Estimates for ideal, clean interfaces

R32 Ni3S2(10-11) on C2/c CaAl4O7(100) was studied in ML-r2SCAN+rVV10 (remark: this method failed a lab check: work of separation), where its work of separation per unit area equals 0.49 J m⁻². Within ML-r2SCAN+rVV10, V(110) on berlinite-structured GaPO4(01−12) (remark: this method failed a lab check: a work of adhesion's change between two substrates) is found to have an interface separation energy of 2.43 J m⁻². Pm-3m BaZrO3(110) on I-42d AgGaSe2(101) was studied in ML-r2SCAN+rVV10, where its work of separation per unit area equals 0.8 J m⁻². Cu3Au(111) on wolframite-structured ZnWO4(010) was studied in ML-r2SCAN+rVV10 (remark: this method failed a lab check: a work of adhesion's change between two substrates), where its interface separation energy equals 0.77 J m⁻². Within ML-r2SCAN+rVV10, Cmcm InI(001) on top of C2/c Y2SiO5(20-1) is found to have a work of separation per unit area of 0.85 J m⁻². Al3Sc(111) on V-ended SrVO3(001) (cubic perovskite structure) was studied in ML-r2SCAN+rVV10 (remark: this method has passed no lab check, and failed one on pairs that react), where its interface separation energy equals 1.94 J m⁻². Pm-3m TiRu(100) on top of P63/mmc SrAgP(10-10) was studied in ML-r2SCAN+rVV10 (remark: this method failed a lab check: work of separation), where its work of separation per unit area equals 1.64 J m⁻². Within ML-r2SCAN+rVV10, Fm-3m BaO(100) on top of Pm-3m SrZrO3(100) is found to have a work of separation per unit area of 0.9 J m⁻². Within ML-r2SCAN+rVV10, P63/mmc PtSn(10-10) on top of P63/mmc PdTe(10-10) is found to have a work of separation per unit area of 1.85 J m⁻². R3c BiAlO3(11-20) on Ama2 Sr2SnS4(100) was studied in ML-r2SCAN+rVV10, where its work of separation per unit area equals 0.81 J m⁻². Within ML-r2SCAN+rVV10, Al3Sc(111) on ZrSiO4(100) (zircon structure) (remark: this method failed a lab check: a work of adhesion's change between two substrates) is found to have an interface separation energy of 1.09 J m⁻². Within ML-r2SCAN+rVV10, P42/mnm CoGa3(001) on top of Fm-3m MgO(100) (remark: this method failed a lab check: work of separation) is found to have a work of separation per unit area of 0.72 J m⁻². Within ML-r2SCAN+rVV10, Fm-3m VH2(110) on I4/mcm W2B(211) is found to have a work of separation per unit area of 4.26 J m⁻². Within ML-r2SCAN+rVV10, P63/mmc LiO(10-10) on Pnma BiCuS2(001) is found to have a work of separation per unit area of 0.37 J m⁻². Within ML-r2SCAN+rVV10, I41/amd Sn(100) on top of Pm-3m PaIr3(111) is found to have a work of separation per unit area of 2.91 J m⁻². Fm-3m Al(110) on Pm-3m PrCd(111) was studied in ML-r2SCAN+rVV10, where its work of separation per unit area equals 2.08 J m⁻². R-3m PtTe(0001) on top of I4/mcm TlInSe2(100) was studied in ML-r2SCAN+rVV10 (remark: this method failed a lab check: work of separation), where its work of separation per unit area equals 0.34 J m⁻². Pm-3m NiAl(111) on top of P4/mmm TaRu(101) was studied in ML-r2SCAN+rVV10, where its work of separation per unit area equals 4.13 J m⁻². Within ML-r2SCAN+rVV10, Cmcm Pd3S(001) on top of I-42m NiSi3P4(102) (remark: this method failed a lab check: work of separation) is found to have a work of separation per unit area of 2.29 J m⁻². R32 Ni3S2(01-12) on top of P4/mcc NbTe4(100) was studied in ML-r2SCAN+rVV10, where its work of separation per unit area equals 1.28 J m⁻². Within ML-r2SCAN+rVV10, Fm-3m ThP(100) on top of P63/mmc Ti2GaN(0001) is found to have a work of separation per unit area of 2.89 J m⁻². Fm-3m NdTe(100) on top of P4/mbm Mo3B2(201) was studied in ML-r2SCAN+rVV10, where its work of separation per unit area equals 2.07 J m⁻². Fm-3m Cu(110) on top of R-3 Y6WO12(10-11) was studied in ML-r2SCAN+rVV10 (remark: this method failed a lab check: work of separation), where its work of separation per unit area equals 1.28 J m⁻². R32 Ni3S2(01-12) on top of Pm-3n Mo3Ga(110) was studied in ML-r2SCAN+rVV10, where its work of separation per unit area equals 4.41 J m⁻².